ML-r²SCAN+U shifted to the HSE06 gap predicts that Ag3MnF7 (P4/mbm) has a refractive index along the c axis at 589 nm of 2.0.